# Output of a DFT surrogate (not calculations)

We ran ML-r2SCAN on a neutral copper monovacancy (V_Cu) in CuHfNaSe3 in Pnma, no. 62 (copper chemical potential at its upper limit) and found that its formation energy is 0.40 eV.
When CaBi2SnO6 in Pbcn (at 300 K) is calculated with ML-r2SCAN, the isotopically pure lattice thermal conductivity is 2.06 W/(m K).
We ran ML-HSE06 on CNi3O10Sr3Th in P1, no. 1 and found that its estimated band gap is 3.50 eV.
When Ba2Ga2InSb4 in C2/m, no. 12 is calculated with ML-r2SCAN+rVV10, the estimated band gap is 0.00 eV.
When As4Hf3Sc in I4/mmm, no. 139 is calculated with ML-r2SCAN, the bulk modulus is 124 GPa.
When GaInRh4Sc2 in P4/mmm, no. 123 is calculated with ML-r2SCAN, the bulk modulus is 173 GPa.
When non-crystalline Sc0.58Si0.38Ti0.04O0.91N0.53 is calculated with an ML model of a learned potential, the density is 3.47 g/cm³.
We ran ML-DD-RSH-CAM on a nitrogen monovacancy (V_N) in C5H2N4 in Pca21, no. 29 (remark: further charges may be stable) and found that its transition level above valence band (+1/0) is 1.46 eV.
We ran ML-r2SCAN+rVV10 on As4Na8Sn in Fd-3m, no. 227 (remark: without LO-TO splitting) and found that its highest zone-center phonon frequency is 230 cm⁻¹.
We ran ML-r2SCAN on Y12AuTa3O28 in P2 and found that its hole mass is 6.4 m_e.
When AlCsO8Si3 in P-1, no. 2 is calculated with ML-HSE06, the estimated band gap is 6.72 eV.
We ran ML-r2SCAN on Ba3ScZn8 in P3m1, no. 156 and found that its plasma frequency is 3.12 eV.
We ran ML-r2SCAN+rVV10 with HSE06 band edges on an Au(111) contact to SrWO4(101), coincidence cell 3 (remark: this method failed a lab check) and found that its electron barrier is 3.44 eV.
When a W2B(101) contact to CaF2(111) is calculated with ML-r2SCAN+rVV10 with HSE06 band edges (remark: this method failed a lab check), the electron barrier is 2.94 eV.
We ran an ML model of a dielectric-dependent hybrid + SOC on the β-Al0.75In0.5Ga0.75O3–β-(Al0.75Ga0.25)2O3 heterointerface (substrate: β-Al0.75In0.25GaO3(−201)) (remark: this method failed a lab check) and found that its hole barrier from the first layer into the second is 0.68 eV.
When the (001) surface of PbSiO3 in I4/m (from the bulk band edges) is calculated with ML-r2SCAN, the ionization potential is 6.10 eV.
When AgAlTe2 in Pmc21 is calculated with ML-HSE06, the estimated band gap is 1.48 eV.
We ran ML-r2SCAN on a (130)-oriented Hf2Si3W17 surface in Cmm2, no. 35 and found that its work function is 4.35 eV.
We ran ML-r2SCAN on amorphous Ti40Fe32Si28 oxide (remark: a learned potential made the glass) and found that its static dielectric constant is 13.1.
We ran ML-PBEsol on a (100)-oriented surface of padmaite (BiPdSe) and found that its work function is 4.58 eV.
We ran ML-HSE06 on antisite sulfur on the arsenic sublattice (S_As) in AsAuPtS2 in Cmc21, no. 36 (remark: further charges may be stable) and found that its transition level above valence band (+1/0) is 0.49 eV.
When TaCuP2Se6 (2L) is calculated with ML-r2SCAN+rVV10 (remark: this method failed a lab check), the work of separation is 0.283 J/m².
When P63/mmc Zr(10-10) on P42/mbc SeO2(100) is calculated with ML-r2SCAN+rVV10 with HSE06 band edges (remark: this method failed a lab check), the electron barrier is 1.81 eV.
When the SrZrO3–YScO3 heterointerface (substrate: BiYO3(001)) is calculated with an ML model of a dielectric-dependent hybrid + SOC (remark: this method failed a lab check), the hole barrier from the first layer into the second is -0.60 eV.
We ran ML-r2SCAN+rVV10 on PtTe2 monolayer supported on Sb(0001) and found that its unrelaxed work of separation is 0.31 J/m².
When the interface between Mg2Er and AlAs(110) is calculated with ML-r2SCAN with HSE06 band edges (remark: this method failed a lab check; 4f levels left out), the electron barrier is 0.59 eV.
We ran ML-r2SCAN with HSE06 band edges on a scandium-on-magnesium substitution (Sc_Mg) in Cs2H4Mg in I4/mmm, no. 139 (remark: further charges may be stable) and found that its transition level above valence band (0/-1) is 4.08 eV.
We ran ML-RPBE on a (111)-oriented Bi4Ga3Te surface in Pm, no. 6 and found that its surface energy is 0.13 J/m².
When Ge on P's site in LaSiP3 in P21/c is calculated with ML-HSE06 (remark: further charges may be stable), the transition level above valence band (0/-1) is 0.43 eV.
We ran ML-r2SCAN+rVV10 with HSE06 band edges on the Ag(001)–ZnGa2O4(001) (spinel type) interface and found that its electron barrier is 1.02 eV.
We ran ML-HSE06 on Co3Mn9O5S15Zr4 in P63mc, no. 186 and found that its estimated band gap is 1.83 eV.
When Ga4Pd3Y2 in C2/m, no. 12 is calculated with ML-r2SCAN, the estimated band gap is 0.00 eV.